Neither calculated nor measured, every value below is a machine-learned model's estimate of what the named method would find. Some random noise has been added.

Question: For the Rh(111)/Ga2O3(010) (β-gallia structure) stack with S at a dose of 5.8e14 cm^-2 between the layers (remark: not checked against measurements), what is the relaxed separation energy per unit area in ML-r2SCAN? Answer: 0.0 J/m².
Here the binding energy (energy released when two neutral defects form a neutral pair) for S on the O sublattice and Pt at an interstitial site side by side in litharge-type SnO is given by ML-HSE06 as 0.7 eV.
The relaxed work of separation for Al3Sc(111) bonded to B-ended VB2(0001) (aluminium diboride structure) with O at a coverage of 1/2 ML in between (remark: this method has passed no lab check, and failed one on pairs that react), according to ML-r2SCAN+rVV10, is about 2.1 J/m².
Question: For a single Sn atom replacing B in the first coordination shell of the Al interstitial in cubic BN, what is the binding energy (cost of moving the two defects far apart, all species neutral) in ML-HSE06? Answer: -0.06 eV.
This section concerns the Tl(0001)/SiO2(001) (α-cristobalite structure) interface with 9.2e14 Ti atoms per square centimetre (remark: this method failed a lab check: a work of adhesion's change between two substrates), whose work of adhesion (energy per area to part the interface into relaxed surfaces, leaving the impurity where the energy is lower) in ML-r2SCAN+rVV10 is 1.98 J/m2.
In ML-HSE06, the interstitial detachment energy (cost of moving the added interstitial far from the cluster, all species neutral) associated with a vacancy decorated with four Be on adjacent substitutional sites in Si with an interstitial Hf atom attached is 2.8 eV.
Entry for a layer of Cu(001) on a substrate of Ta3N5(110) (pseudobrookite structure) with Al at a dose of 1.3e15 cm^-2 sandwiched between them (remark: this method failed its lab check): ML-r2SCAN+rVV10 separation energy per unit area (after relaxation, impurity kept on the side that minimizes the energy) = 1.5 J/m².
